Rough figures, taken from calculations and perturbed at random

monoclinic hafnium dioxide (P2₁/c), S dopant on an O site adjacent to an Y dopant on a Hf site
functional: approximate HSE06
remark: S_O–Y_Hf(+7) may not be converged; S_O(+8) may not be converged; the host may rearrange around Y_Hf(+1); a level of S_O–Y_Hf may be missing
binding energy of the complex (Fermi level at the host's own trapped hole's level, energy released on pairing): 1.44 eV